Machine-learning estimates, not calculations

With estimated hybrid DFT (HSE06), we obtain for a La-for-Hf substitution next to the F interstitial in monoclinic HfO2 an association energy (La_Hf^0 + F_i^0 ⇌ (La_Hf–F_i)^0, positive means attraction) of 1.79 eV.